Compound; Symmetry; Method; Remark; Result
In0.875Ga0.125As0.25P0.75/Zn0.3125Mg0.6875Se on InP(001); -; ML-HSE06 + SOC; this method failed a lab check; ΔEc (Zn₀.₃₁₂₅Mg₀.₆₈₇₅Se relative to In₀.₈₇₅Ga₀.₁₂₅As₀.₂₅P₀.₇₅) 0.71 eV
Ta₂O₅-BaO-GeO₂ glass (molar ratio 41.8:36.9:21.3); -; ML-r2SCAN with HSE06's shift; "a learned potential made the glass; this method failed a lab check"; predicted Tauc optical gap 4.97 eV
Hf₀.₅₆Ba₀.₄Al₀.₀₄O₁.₂₅N₀.₂₂ glass; -; ML-r2SCAN with HSE06's shift; "a learned potential made the glass; this method failed a lab check"; predicted Tauc optical gap 3.98 eV
Ga(010) deposited on HfC(001); -; ML-r2SCAN+rVV10; this method failed a lab check; reversible work per unit area to separate the interface into two free surfaces 1.89 J/m²
PrAlTeO6; P-31c; ML-r2SCAN; -; E_form -2.56 eV/atom
Pr₂Sn₃Bi intermetallic; Amm2; ML-HSE06; 4f levels left out; predicted E_gap 0.00 eV
Pt₄SbTe₃; P6₃/mmc; ML-r2SCAN, quasi-harmonic to first order; -; direction-averaged linear expansion coefficient αL(300 K) computed with the r2SCAN functional 12.1 10⁻⁶/K
Pt₂AuZn intermetallic; P4/mmm; ML-r2SCAN; -; bare plasma frequency ωpl 6.93 eV